Machine-learning estimates for possibly hypothetical materials:

With ML-r2SCAN+rVV10, we obtain for C7H7NS4Mo (P-1, no. 2) a predicted band gap with spin-orbit coupling of 1.41 eV.
Calculations on CsAgHfSe3 (R32) with ML-HSE yield a predicted band gap with spin-orbit coupling of 1.58 eV.
With ML-r²SCAN, we obtain for RhSi3P2 (P2/m) a predicted band gap with spin-orbit coupling of 0.07 eV.
Calculations on Bi2 F1 Ga1 O4 (P4/mmm, no. 123) with ML-HSE yield a predicted band gap with spin-orbit coupling of 2.37 eV.
Calculations on Ag2MgGeS4 (I-4) with ML-HSE yield a predicted band gap with spin-orbit coupling of 2.44 eV.
Calculations on B2 Be7 Cu1 (P4mm, no. 99) with ML-r²SCAN yield a predicted band gap with spin-orbit coupling of 0.01 eV.
Calculations on Mg6GeSb2 (P-62m) with ML-r2SCAN+rVV10 yield a predicted band gap with spin-orbit coupling of 0.00 eV.
Calculations on As2 O5 (Pnn2, no. 34) with ML-HSE yield a predicted band gap with spin-orbit coupling of 3.46 eV.
Calculations on Al1 Cu1 Sr1 (P4/nmm, no. 129) with ML-r²SCAN yield a predicted band gap with spin-orbit coupling of 0.00 eV.
With ML-r²SCAN, we obtain for Gd1 H6 Ir1 Pd1 Rb2 (P-1, no. 2) a predicted band gap with spin-orbit coupling of 1.13 eV.
Calculations on Ga5 H15 Na8 (Fd-3, no. 203) with ML-HSE yield a predicted band gap with spin-orbit coupling of 3.66 eV.
With ML-r²SCAN, we obtain for B3 Ir1 Rh3 (R-3, no. 148) a predicted band gap with spin-orbit coupling of 0.00 eV.
With ML-r2SCAN+rVV10, we obtain for Br2 Ca2 Hg1 O2 (C2/m, no. 12) a predicted band gap with spin-orbit coupling of 3.60 eV.
Calculations on Ba2 Ge3 Pt4 Si1 (P-4m2, no. 115) with ML-r²SCAN yield a predicted band gap with spin-orbit coupling of 0.00 eV.
Calculations on KH11C8N8 (C2/m, no. 12) with ML-HSE yield a predicted band gap with spin-orbit coupling of 5.24 eV.
With ML-HSE, we obtain for H3 O4 P1 (P-42_1c, no. 114) a predicted band gap with spin-orbit coupling of 8.20 eV.